1. triclinic Ca2V2O7 (101) deposited on tetragonal AlInAs2 (100) [zincblende (110)]: ML-r²SCAN+rVV10 with HSE06 band edges hole barrier from Ca2V2O7 into AlInAs2 -3.5 eV
2. cubic NaBr (110) deposited on cubic NbRuSb (110): ML-r²SCAN+rVV10 with HSE06 band edges hole barrier from NaBr into NbRuSb -3.9 eV
3. trigonal BeF2 (10-10) deposited on tetragonal InGaAs2 (112) [zincblende (110)], lattice match 3: ML-r²SCAN+rVV10 with HSE06 band edges hole barrier from BeF2 into InGaAs2 -6.6 eV
4. trigonal MgBr2 (0001) deposited on rhombohedral InSe (0001): ML-r²SCAN+rVV10 with HSE06 band edges hole barrier from MgBr2 into InSe -2.3 eV
5. orthorhombic Si2CN4 (100) deposited on cubic SrTiO3 (110): ML-r²SCAN+rVV10 with HSE06 band edges hole barrier from Si2CN4 into SrTiO3 0.9 eV
6. cubic NaF (100) deposited on cubic Cu3NbSe4 (100): ML-r²SCAN+rVV10 with HSE06 band edges hole barrier from NaF into Cu3NbSe4 -3.7 eV
7. orthorhombic Ca2SnO4 (101) deposited on tetragonal PbTiO3 (100): ML-r²SCAN+rVV10 with HSE06 band edges hole barrier from Ca2SnO4 into PbTiO3 -1.2 eV
8. tetragonal CdSiAs2 (110) deposited on tetragonal NaMgAs (001): ML-r²SCAN+rVV10 with HSE06 band edges hole barrier from CdSiAs2 into NaMgAs -0.6 eV
9. cubic CdS (111)B deposited on orthorhombic CuSbS2 (001): ML-r²SCAN+rVV10 with HSE06 band edges hole barrier from CdS into CuSbS2 -0.5 eV
10. monoclinic NiWO4 (010) deposited on tetragonal CaZnF4 (001): ML-r²SCAN+rVV10 with HSE06 band edges hole barrier from NiWO4 into CaZnF4 2.6 eV
11. orthorhombic ScAlN2 (010) [wurtzite (10-10)] deposited on monoclinic Ag2ZnSiO4 (010): ML-r²SCAN+rVV10 with HSE06 band edges hole barrier from ScAlN2 into Ag2ZnSiO4 0.8 eV
12. P-3m1 BaMg2P2(0001) on R-3m Ba3V2O8(01-15), fit 2: ML-r²SCAN+rVV10 with HSE06 band edges hole barrier from BaMg2P2 into Ba3V2O8 3.8 eV
13. tetragonal BaO2 (001) deposited on cubic Mg2Ge (110): ML-r²SCAN+rVV10 with HSE06 band edges hole barrier from BaO2 into Mg2Ge -2.2 eV
14. rhombohedral LaAlO3 (10-14) deposited on trigonal SrZn2As2 (0001): ML-r²SCAN+rVV10 with HSE06 band edges hole barrier from LaAlO3 into SrZn2As2 -3.7 eV
15. tetragonal TeO2 (110) deposited on cubic RbBr (100): ML-r²SCAN+rVV10 with HSE06 band edges hole barrier from TeO2 into RbBr 0.2 eV
16. cubic ZnSe (110) deposited on monoclinic B4C (010): ML-r²SCAN+rVV10 with HSE06 band edges hole barrier from ZnSe into B4C 0.2 eV